Approximate values from a learned model for materials that may not exist:

According to ML-r2SCAN with hybrid band edges, single-layer WS2 covered by a-Ca2Nb2O7 (remark: a learned potential made the glass; this method failed a lab check) has a conduction band offset (Ca2Nb2O7 minus WS2) of 1.68 eV.

According to ML-r2SCAN with hybrid band edges, amorphous Zr0.6Tm0.4O1.8 on Si (remark: a learned potential made the glass; this method failed a lab check; 4f levels left out) has a conduction band offset (Zr0.6Tm0.4O1.8 minus Si) of 1.41 eV.

At the ML-r2SCAN with hybrid band edges level, amorphous Al1O1.29N0.14 on AlGaAs2 (remark: a learned potential made the glass; this method failed a lab check) shows a conduction band offset (Al1O1.29N0.14 minus AlGaAs2) of 1.23 eV.

According to ML-r2SCAN with hybrid band edges, amorphous Hf0.7Nb0.3O2.15 on InGaAs2 (remark: a learned potential made the glass; this method failed a lab check) has a conduction band offset (Hf0.7Nb0.3O2.15 minus InGaAs2) of 2.09 eV.

At the ML-r2SCAN with hybrid band edges level, single-layer MoS2 covered by a-B0.9Nb0.1O1.6 (remark: a learned potential made the glass; this method failed a lab check) shows a conduction band offset (B0.9Nb0.1O1.6 minus MoS2) of 2.12 eV.

At the ML-r2SCAN with hybrid band edges level, amorphous Y0.9Sc0.1O1.5 on GaN (remark: a learned potential made the glass; this method failed a lab check) shows a conduction band offset (Y0.9Sc0.1O1.5 minus GaN) of 1.38 eV.

At the ML-r2SCAN with hybrid band edges level, 4H-SiC covered by a-Zr0.7Ge0.3O2 (remark: a learned potential made the glass; this method failed a lab check) shows a conduction band offset (Zr0.7Ge0.3O2 minus 4H-SiC) of 0.61 eV.

At the ML-r2SCAN with hybrid band edges level, amorphous Al0.9P0.1O1.5 on monolayer MoTe2 (remark: a learned potential made the glass; this method failed a lab check) shows a conduction band offset (Al0.9P0.1O1.5 minus MoTe2) of 1.61 eV.

According to ML-r2SCAN with hybrid band edges, GaN covered by a-Y0.9Be0.1O1.24N0.14 (remark: a learned potential made the glass; this method failed a lab check) has a conduction band offset (Y0.9Be0.1O1.24N0.14 minus GaN) of 1.32 eV.

According to ML-r2SCAN with hybrid band edges, single-layer MoS2 covered by a-B0.6Al0.4O1.5 (remark: a learned potential made the glass; this method failed a lab check) has a conduction band offset (B0.6Al0.4O1.5 minus MoS2) of 2.99 eV.

At the ML-r2SCAN with hybrid band edges level, Si3Ge covered by a-Si0.8Al0.2O1.9 (remark: a learned potential made the glass; this method failed a lab check) shows a conduction band offset (Si0.8Al0.2O1.9 minus Si3Ge) of 3.22 eV.

According to ML-r2SCAN with hybrid band edges, amorphous B0.5Si0.5O0.39N0.91 on 4H-SiC (remark: a learned potential made the glass; this method failed a lab check) has a conduction band offset (B0.5Si0.5O0.39N0.91 minus 4H-SiC) of 2.48 eV.

According to ML-r2SCAN with hybrid band edges, amorphous Nd0.9Si0.1O1.55 on 4H-SiC (remark: a learned potential made the glass; this method failed a lab check; 4f levels left out) has a conduction band offset (Nd0.9Si0.1O1.55 minus 4H-SiC) of 0.26 eV.

According to ML-r2SCAN with hybrid band edges, 4H-SiC covered by a-Al0.5Ga0.5O0.91N0.39 (remark: a learned potential made the glass; this method failed a lab check) has a conduction band offset (Al0.5Ga0.5O0.91N0.39 minus 4H-SiC) of -0.44 eV.

At the ML-r2SCAN with hybrid band edges level, single-layer MoS2 covered by a-Be0.8Si0.2O1.2 (remark: a learned potential made the glass; this method failed a lab check) shows a conduction band offset (Be0.8Si0.2O1.2 minus MoS2) of 3.46 eV.

According to ML-r2SCAN with hybrid band edges, after melting in r2SCAN, GaAs covered by a-Si0.6Hf0.4O2 (remark: this method failed a lab check) has a conduction band offset (Si0.6Hf0.4O2 minus GaAs) of 3.10 eV.